Surrogate-model predictions

| Crystal | Space group | System | Theory | Remark | Result |
|---|---|---|---|---|---|
| cubic Y2O3 | - | complex of the C_O substitutional defect and Ge substituting for Y at nearest-neighbour separation | ML-predicted HSE06 | - | energy lowering upon pairing, C_O(-2) + Ge_Y(-1) → C_O–Ge_Y(-3) 0.68 eV |
| GaSb | F-43m | interstitially diffusing Y [+1], zinc-blende | ML-predicted r2SCAN | - | migration enthalpy 1.28 eV |
| polar orthorhombic HfO2 | - | interstitial potassium paired with a Ni_i interstitial | ML-HSE06 | - | binding energy associated with K_i(+1) + Ni_i(+2) → K_i–Ni_i(+3) -0.19 eV |
| baddeleyite (ZrO2) | - | 1NN complex of a single Te atom replacing O with Te substituting for O | surrogate HSE06 | shallow levels aren't counted | transition level above valence band (+8/+6) 0.46 eV |
| alpha-aluminum(III) oxide | No. 167 | vanadium interstitial defect neighboring silicon replacing oxygen | surrogate HSE | - | pair binding energy for E<sub>F</sub> at midgap (positive means attraction) 2.54 eV |
| rhombohedral YOF | - | interstitial I atom in the +3 charge state | ML-estimated r2SCAN | - | hopping barrier for long-range diffusion 1.74 eV |
| ceria (CeO$_{2}$) | No. 225 | vanadium in an interstitial position paired with silicon at the oxygen position | estimated HSE06 hybrid DFT | shallow levels aren't counted | (8+/7+) charge transition level above the VBM 1.04 eV |
| sinoite (Si2N2O) | - | O in place of one N atom next to a Fe_i interstitial | ML-HSE06 | - | binding energy (positive if they attract) (O_N(-2) + Fe_i(0) → O_N–Fe_i(-2)) 2.02 eV |
| 2H-WSe2 | P63/mmc | single Mn interstitial directly beside a single Ni interstitial | ML-predicted HSE06 | shallow levels aren't counted | location of ε(+2/+1) above the valence band edge 0.73 eV |
| alpha-quartz SiO2 | P3221 | Si vacancy paired with interstitial Cu | ML-estimated HSE06 | shallow levels aren't counted | ε(-1/-2) referenced to the valence band edge 5.02 eV |
| 4H-SiC | - | titanium on the silicon site paired with a Fe_i interstitial | ML-predicted HSE06 | shallow levels aren't counted | +2/+1 level relative to the VBM 0.46 eV |
| wurtzite AlN | - | Mn-on-Al substitution directly beside the Zn-on-Al substitution | ML-predicted HSE06 | shallow levels aren't counted | energy of the +1/0 transition above the valence band top 1.1 eV |
| zinc-blende GaAs | F-43m | Ga at a site normally held by As and the Ge_Ga substitutional defect side by side | ML-predicted HSE06 | - | energy released by the reaction Ga_As(-1) + Ge_Ga(+1) → Ga_As–Ge_Ga(0) 0.84 eV |
| fluorite CaF2 | - | single Y atom replacing Ca next to an extra O atom between lattice sites | ML-HSE06 | - | pair binding energy at total charge 0 0.72 eV |
| wurtzite GaN | P63mc | single Zr atom replacing Ga with substitutional C on the Ga site as its nearest neighbour | estimated HSE06 | shallow levels aren't counted | (+2/+1) level measured from the valence band maximum 2.67 eV |
| zinc-blende SiGe | F-43m | Sr on the Ge sublattice immediately neighbouring the F interstitial, an ordered alloy | ML-predicted HSE06 | shallow levels aren't counted | transition level above valence band (+1/-1) 0.44 eV |